Approximate values: calculated results with some random noise added.

Approximate r²SCAN puts the upper bound on the migration barrier (in all three dimensions) for Ge_i diffusion in TiO2 (titanium(IV) oxide) (P42/mnm, rutile, 4+ charge state) (remark: The test that the top is a first-order saddle didn't settle) at 1.7 eV.
With exchange and correlation described by approximate PBE0, the binding energy (positive if they attract) (Mg_Zr(+1) + Ta_Zr(+1) → Mg_Zr–Ta_Zr(+2)) for Mg on Zr's site next to Ta on Zr's site in monoclinic ZrO2 (P21/c) (remark: the host may rearrange around Mg_Zr–Ta_Zr(+2); the host may rearrange around Mg_Zr(+1)) is about 0.00 eV.
The short answer is that the approximate HSE binding energy (positive if they attract) (between neutral defects) for O on P's site next to Zn on Ga's site in zinc-blende GaP (F-43m) is 2.71 eV.
Density functional theory with approximate HSE06 + SOC puts the electron barrier from the first layer into the second for the interface of InSb0.375As0.625 with In0.1875Al0.3125Ga0.5Sb, strained to InAs0.625Sb0.375 (001) (remark: a layer has next to no gap) at 0.92 eV.
For orthorhombic TiGe2(111)/orthorhombic LaScO3(111) (remark: this method failed a lab check: work of separation), we find the approximate r²SCAN+rVV10 work of separation to be 1.08 J/m².
The approximate dielectric-dependent hybrid + SOC functional places the hole barrier from the first layer into the second for K0.5Ag0.5NbO3/La0.5Y0.5ScO3 on K0.5Ag0.5NbO3(001) at 0.4 eV.
The valence offset (film less substrate) that approximate r²SCAN+rVV10 with HSE06 band edges assigns to R-3 ScCl3(0001) on P63/mmc MoS2(0001) is -2.94 eV.
